Estimates, from a fitted model

# ML-estimated Debye temperature [K]; ML-estimated polycrystalline bulk modulus [GPa]; ML-estimated shear modulus [gigapascals]; ML-estimated microhardness [gigapascals]; ML-estimated enthalpy of formation [eV/atom]
VB3W: 730 310 231 24.8 -0.59
ZrBeP: 550 130 96 10.2 -0.99
Ti3Pt0.33Au0.67: 340 160 69 7.8 -0.46
NbAu2Si2: 270 160 54 4.88 -0.27
Na5Ge16Au10: 190 61 19.8 2.89 -0.14
Li0.88Nb3O0.45N3.55: 480 230 126 16.5 -1.32
Zr2.25Ni2Sn0.75: 340 140 61 10.6 -0.61
CrAs3Se6: 200 28 16.8 1.35 -0.27
LiGeIr: 260 120 45.6 5.5 -0.50
GaMn1.5Co1.5: 380 150 69 5.8 -0.24
Ru3AlC: 430 260 119 8.2 -0.20
Sc0.5Re0.5: 300 160 63 3.91 -0.28
CePtP: 250 110 48.4 5.3 -1.44
Lu0.2Bi1.8Se0.98S0.74Te1.22: 170 41 19.7 0.94 -0.41
Os3PtN8: 480 310 143 17.6 0.28
FeTeO3 (#61): 320 59 32.3 3.72 -1.31
R-3 SbSnSe3: 190 38 16.8 1.12 -0.33
BaSiSn9N14: 460 160 90 12.1 -0.22
LaPt2As2: 240 120 44.1 3.51 -0.98
V3HgSb3Te4: 180 49 23.6 2.36 -0.29
Ga2Co7: 380 170 62 3.69 -0.16
Pbca CoSbSe: 370 110 75 8.5 -0.35
Sr0.8Eu0.2TiB2O6: 530 110 54 7.4 -3.08
Y3Zr5O: 270 80 38.1 2.97 -0.75